Formula  Symmetry  Case  Method  Remark  Result
Y3Ir4Si13  No. 223  -  ML-r2SCAN  probably metallic, and in good metals electrons carry most of the heat  κL,min 1.15 W/(m K)
Cs3RbMn2N6  Aem2  -  ML-DD-r²SCANH with spin-orbit coupling  -  difference between the lowest direct and fundamental band gaps (E_dir − Eg) in DD-r2SCANH 0.043 eV
HfNi4Zn  No. 216  -  ML-r2SCAN  -  phonon free energy Fph(600 K) -143 meV atom⁻¹
Nb6MnAu2  No. 189  -  ML-r2SCAN  -  maximum integrated spin magnetization within an atomic sphere 1.64 μB
Gd6SeS12  No. 148  -  ML-r2SCAN  -  constant-volume specific heat (Cv, 298 K) 0.313 J g⁻¹ K⁻¹
BaSr4Al2SbN7  No. 4  at a temperature of 300 K  ML-r2SCAN  -  κL 2.59 W/(m K)
Mg3AlAs3  Pnma  at 300 K  ML-r2SCAN  -  c-axis lattice thermal conductivity 1.50 W/(m K)
Hf2Pt3  No. 139  -  ML-r2SCAN  -  dielectric loss factor ε″ at 633 nm wavelength 7.6
NaGaSnS4  I-4  -  ML-HSE06  -  predicted band gap in the presence of spin-orbit coupling 3.49 eV
Ba8Ag2Ga  No. 12  -  ML-r2SCAN  -  electrical resistivity times electron mean free path (ρ·λ) for transport along the best axis 42.4 ×10⁻¹⁶ Ω m²
CuC6N4H6  No. 14  Ni on the Cu site (Ni(Cu))  ML-r²SCAN+rVV10 with HSE06 band edges  further charges may be stable  transition level ε(+/0) measured down from the CBM 2.27 eV
Rb4NbWCl10O2  No. 46  -  ML-r2SCAN  -  elastic constant C13 12 GPa
SrSc3InAg23Sn  No. 44  -  ML-r2SCAN  -  550 nm reflectance 67.0 %
MnTe2O4  P42/mbc  at 300 K  ML-r²SCAN+U  -  κL 2.23 W/(m K)
Zr5VSb2  No. 71  -  ML-r2SCAN  -  width of the hyperbolic frequency range 0.000 eV
Sc2MnAl3  No. 147  -  ML-r2SCAN  -  transport spin polarization 12 %
SrB4S7  No. 31  at a temperature of 300 K  ML-r2SCAN  -  c-axis lattice thermal conductivity 5.1 W/(m K)
BaAg4Sb2  No. 166  -  ML-r2SCAN  -  absorptive part of the interband relative permittivity at 5 eV 6.30
Fe7CoCuIr3Pt4  No. 31  -  ML-r2SCAN  -  lowest plasmon frequency 21.7 eV
Ti6C2N  No. 136  -  ML-r2SCAN  -  heat of formation with spin-orbit effects included -0.98 eV atom⁻¹
CsK4CuP2  No. 194  -  ML-r²SCAN+rVV10 shifted to the HSE06 gap  -  Δn at 589 nm 0.89
RbBa4O5  No. 87  -  ML-r²SCAN+rVV10  -  magnetization M 0.098 μ_B/atom
LaMgPd2  No. 166  -  ML-r2SCAN  -  minimum unscreened plasma energy over polarizations 3.49 eV
Hg2MgS3  No. 44  -  ML-r2SCAN  -  maximum k_t² 2.74 %